Machine-learning estimates for possibly hypothetical materials.

[ML-HSE06 + SOC] In0.125Al0.6875Ga0.1875As/In0.5Al0.5As0.3125P0.6875 on Al0.25Ga0.75P(001) (remark: this method failed a lab check): conduction-band offset (In₀.₅Al₀.₅As₀.₃₁₂₅P₀.₆₈₇₅ minus In₀.₁₂₅Al₀.₆₈₇₅Ga₀.₁₈₇₅As) = -0.07 eV
[ML-DFT-r2SCAN] CsRb2K(TeO3)2 (P321): average lattice thermal conductivity κ_L at 300 K without isotope scattering (Boltzmann transport equation, r2SCAN) = 0.59 W m⁻¹ K⁻¹
[ML-DFT-r2SCAN] La2YLuTi2O10 (P21/m): G-modulus = 64 GPa
[ML-r2SCAN+rVV10] interface between Sb(0001) and LiF(001) (remark: this method failed a lab check): work of separation (WoS) = 0.19 J m-2